Surrogate-model predictions

Pm-3m Ni3Si(111) on Fm-3m HoN(100) by ML-r²SCAN+rVV10 (remark: this method failed a lab check: work of separation) → work of separation per unit area 2.1 J m⁻²
Mg(10-11) on MgAl2O4(100) by ML-r²SCAN+rVV10 (remark: this method failed a lab check: work of separation) → work of separation per unit area 1.9 J m⁻²
ErMg(111) on Na3Sb(0001) by ML-r²SCAN+rVV10 (remark: this method failed a lab check: work of separation) → work of separation per unit area 1.1 J m⁻²
P63mc CdBr2(0001) on I-42d AgInS2(101) by ML-r²SCAN+rVV10 → work of separation per unit area 0.2 J m⁻²
NbB(001) on SrMg(110) by ML-r²SCAN+rVV10 → work of separation per unit area 1.9 J m⁻²
Y(0001) bonded to CaZrO3(001) by ML-r²SCAN+rVV10 (remark: this method failed a lab check: a work of adhesion's change between two substrates) → interface separation energy 1.8 J m⁻²
Pm-3n Nb3Au(100) on P4/mbm YB4(001) by ML-r²SCAN+rVV10 → work of separation per unit area 4.7 J m⁻²
LaSn3(100) on NbO(100) by ML-r²SCAN+rVV10 → work of separation per unit area 2.6 J m⁻²
FePd(101) on Ga2Te5(100) by ML-r²SCAN+rVV10 (remark: this method failed a lab check: work of separation) → work of separation per unit area 1.4 J m⁻²
P6/mmm YCu5(10-10) on P63/mmc Re(0001) by ML-r²SCAN+rVV10 → work of separation per unit area 3.5 J m⁻²
Rb2SnCl6(100) on RbAlF4(111) by ML-r²SCAN+rVV10 → work of separation per unit area 0.4 J m⁻²
ScB12(110) on YNiBi(110) by ML-r²SCAN+rVV10 (remark: this method failed a lab check: work of separation) → work of separation per unit area 2.6 J m⁻²
Pm-3m TbMg(110) on Pca21 CoAsS(010) by ML-r²SCAN+rVV10 (remark: this method failed a lab check: work of separation) → work of separation per unit area 2.7 J m⁻²
LaMg3(110) on WC(10-10) by ML-r²SCAN+rVV10 → work of separation per unit area 3.3 J m⁻²
Be(0001) on RbErO2(0001) by ML-r²SCAN+rVV10 (remark: this method failed a lab check: work of separation) → work of separation per unit area 0.4 J m⁻²
Fd-3m PrPt2(110) on Fm-3m LuS(100) by ML-r²SCAN+rVV10 → work of separation per unit area 2.3 J m⁻²
NiAl(110) bonded to diamond-structured C(001) by ML-r²SCAN+rVV10 (remark: this method failed its lab check) → interface separation energy 3.4 J m⁻²
AcH2(110) on AgGaSe2(101) by ML-r²SCAN+rVV10 (remark: this method failed a lab check: work of separation) → work of separation per unit area 1.5 J m⁻²
YbIn(100) on hexagonal MoS2(0001) by ML-r²SCAN+rVV10 (remark: this method failed a lab check: work of separation) → work of separation per unit area 1.5 J m⁻²
Mo(100) on WS2(0001) by ML-r²SCAN+rVV10 (remark: this method failed a lab check: work of separation) → work of separation per unit area 1.6 J m⁻²
Pnma NiSi(011) on R-3m RbLaO2(0001) by ML-r²SCAN+rVV10 (remark: this method failed a lab check: work of separation) → work of separation per unit area 0.5 J m⁻²
HfB12(110) on YNi2(110) by ML-r²SCAN+rVV10 → work of separation per unit area 5 J m⁻²
Zr3Ge(100) on Ca2GeO4(010) by ML-r²SCAN+rVV10 (remark: this method failed a lab check: work of separation) → work of separation per unit area 1.7 J m⁻²
Mo2B(001) on BiOI(001) by ML-r²SCAN+rVV10 (remark: this method failed a lab check: work of separation) → work of separation per unit area 1.1 J m⁻²
Ca(001) bonded to TiB(101) by ML-r²SCAN+rVV10 (remark: this method has passed no lab check, and failed one on pairs that react) → interface separation energy 2.2 J m⁻²
LaSe(100) on HgI2(001) by ML-r²SCAN+rVV10 (remark: this method failed a lab check: work of separation) → work of separation per unit area 0.8 J m⁻²
Rh(001) on Y2O3(110) (bixbyite structure) by ML-r²SCAN+rVV10 (remark: this method failed a lab check: a work of adhesion's change between two substrates) → interface separation energy 1.8 J m⁻²
MoP(10-10) on K2O(111) by ML-r²SCAN+rVV10 (remark: this method failed a lab check: work of separation) → work of separation per unit area 0.7 J m⁻²
TbMg(100) on Mg2Ge(110) by ML-r²SCAN+rVV10 (remark: this method failed a lab check: work of separation) → work of separation per unit area 1.9 J m⁻²
Mg(0001) bonded to B-terminated HfB2(0001) by ML-r²SCAN+rVV10 (remark: this method has passed no lab check, and failed one on pairs that react) → interface separation energy 3.7 J m⁻²
Cu6Sn5(110) on Ti(0001) by ML-r²SCAN+rVV10 → work of separation per unit area 3.3 J m⁻²
TaRu(111) on TiGe2(111) by ML-r²SCAN+rVV10 → work of separation per unit area 3.9 J m⁻²